A fitted model's guesses for possibly hypothetical materials (not first-principles results)

tetragonal Ba2NiSi2O7 [P-421m]; ML-r2SCAN and HSE06; largest shear d 3.1 pC/N
half-Heusler LiInSi; ML-r²SCAN; largest shear d 1.5 pC/N
orthorhombic MnZnIn4Te4Se4 [Fmm2]; ML-r2SCAN+rVV10 and r2SCAN; largest shear d 7 pC/N
CsAlCr4S8 [F-43m]; ML-r2SCAN and HSE06; largest shear d 2.0 pC/N
monoclinic Ga3CrO6 [C2]; ML-r2SCAN+U and HSE06; largest shear d 3.4 pC/N
tetragonal ZnBeSi2As4 [I-4]; ML-r²SCAN; largest shear d 2.3 pC/N
tetragonal Li8N2Se [I41md]; ML-r²SCAN; largest shear d 13 pC/N
triclinic AlV(P2O7)2 [P1]; ML-r2SCAN+U and HSE06; largest shear d 6 pC/N